A machine-learned model estimated all of the following values to approximate the stated functional; they are not calculations or measurements. Some random noise has been added.

The work of separation after relaxation obtained with surrogate r²SCAN for an overlayer of Al (001) on MgO (001) (rock salt type) with a sheet density of 6.3e14 F atoms per cm² at the buried interface (remark: not checked against measurements) is 0.7 J m⁻².
The separation energy per unit area (after relaxation, impurity kept on the side that minimizes the energy) obtained with surrogate r²SCAN for the Cu (001)/VN (110) (rock salt type) interface after the addition of 4.2 atoms of C per square nanometre (remark: not checked against measurements) is 2.3 J m⁻².
Within surrogate r²SCAN, the relaxed work of separation (impurity left on the energetically preferred surface) for the Pt (111)-on-VN (001) (rock salt type) interface carrying Zr at 13.0 atoms per nm² (remark: not checked against measurements) comes to 1.9 J m⁻².
What does surrogate r2SCAN+rVV10 give for the relaxed work of separation (impurity left on the energetically preferred surface) of a film of Al₃Sc (111) on AlF₃ (011̄2) (rhombohedral trifluoride type) with C impurities at 9.0e14 cm⁻² at the interface (remark: this method failed a lab check: a work of adhesion's change between two substrates)? 1.1 J m⁻².
The surrogate r2SCAN+rVV10 value of the relaxed adhesion energy (work per area to split the interface, minimized over which surface keeps the impurity) for HfO₂ (111) (baddeleyite structure) coated with Ir (111), with 1.2e15 atoms/cm² of O at the boundary (remark: this method failed a lab check: a work of adhesion's change between two substrates) is about 0.5 J m⁻².
Using surrogate r2SCAN+rVV10, we find that the relaxed work of separation (impurity left on the energetically preferred surface) for a layer of W (110) on a substrate of B-ended HfB₂ (0001) (aluminium diboride type) with 0.83 ML of B sandwiched between them (remark: this method has passed no lab check, and failed one on pairs that react) is 3.7 J m⁻².
